formula & space group & method & bulk elastic modulus [GPa] \\
\hline
ordered In₀.₇₅Ga₀.₂₅Se₀.₁₂₅S₀.₈₇₅ & P1 & ML-r2SCAN+rVV10 & 34.2 \\
Zr₆Nb₆Co₉Si₈Ag₃Rh₁₄ & P3m1 & ML-r2SCAN & 199 \\
Ba₃Cd₂Li₃ & R3m & ML-r2SCAN & 15.3 \\
La₃NdCaO₇ & Cmm2 & ML-r2SCAN & 114 \\